A fitted model's guesses (not calculations):

ML-r2SCAN+rVV10 gives BaCuBeTe3 (Cmcm) an imaginary part of the relative permittivity at 633 nm of 1.1. ML-r2SCAN meta-GGA predicts that Mo5P (C2/c) has an imaginary part of the relative permittivity at 633 nm of 34.2. ML-r2SCAN+rVV10 gives La6SbSe5 (C2/m) an imaginary part of the relative permittivity at 633 nm of 3.2. ML-r2SCAN meta-GGA gives Sr3MgRu8 (R3m) an imaginary part of the relative permittivity at 633 nm of 26.5.